These calculated values have been blurred a little, so none is exact

We ran approximate HSE06 on the 1NN complex of F on the O sublattice with the Nb_Ti substitutional defect in rutile TiO2 (remark: sensitive to the host's soft mode) and found that its pair binding energy for a Fermi level at mid-gap is -0.06 eV.